Machine-learning estimates, not calculations

According to ML-r²SCAN+rVV10, BaTiO₃(110) (P4mm) with a Mo(110) (Im-3m) overlayer (remark: this method failed a lab check: work of separation) has a work of interfacial separation of 1.9 J m⁻². At the ML-r²SCAN+rVV10 level, Mg(0001) on La2O3(0001) (A-type sesquioxide structure) (remark: this method failed a lab check: a work of adhesion's change between two substrates) shows a work of separation (WoS) of 0.6 J m⁻². At the ML-r²SCAN+rVV10 level, UO₃(100) (Pm-3m) with a BaZnO₂(01-12) (P3₁21) overlayer shows a work of interfacial separation of 1.7 J m⁻². According to ML-r²SCAN+rVV10, AgInSe₂(101) (I-42d) with a Ba₂ZnN₂(101) (I4/mmm) overlayer has a work of interfacial separation of 1 J m⁻². According to ML-r²SCAN+rVV10, Cu₂ZnSiTe₄(001) (I-42m) with a SiC(100) (F-43m) overlayer has a work of interfacial separation of 2.6 J m⁻². At the ML-r²SCAN+rVV10 level, Si(110) (Fd-3m) with a LaGaO₃(100) (Pnma) overlayer shows a work of interfacial separation of 2 J m⁻². At the ML-r²SCAN+rVV10 level, Mg₂Sn(110) (Fm-3m) with a Ca₄Bi₂O(001) (I4/mmm) overlayer shows a work of interfacial separation of 0.9 J m⁻². According to ML-r²SCAN+rVV10, Fm-3m Pb(111) on P63/mmc Ti2AlC(0001) has a work of interfacial separation of 2.7 J m⁻². At the ML-r²SCAN+rVV10 level, K₂Pt(111) (Fm-3m) with a MgO₂H₂(0001) (P-3m1) overlayer shows a work of interfacial separation of 0.6 J m⁻². According to ML-r²SCAN+rVV10, Cu₂SnTe₃(010) (Imm2) with a W(110) (Im-3m) overlayer has a work of interfacial separation of 2.2 J m⁻². According to ML-r²SCAN+rVV10, AgCu₂PS₄(010) (Pmn2₁) with a KCl(110) (Fm-3m) overlayer has a work of interfacial separation of 0.3 J m⁻². According to ML-r²SCAN+rVV10, CaTe(100) (Fm-3m) with a BaNb₇O₉(001) (P4/mmm) overlayer (remark: this method failed a lab check: work of separation) has a work of interfacial separation of 0.6 J m⁻².